Within ML-r²SCAN, tetragonal Eu2AuPb (space group P4/mmm) is found to have a lowest plasma frequency of 2.8 eV.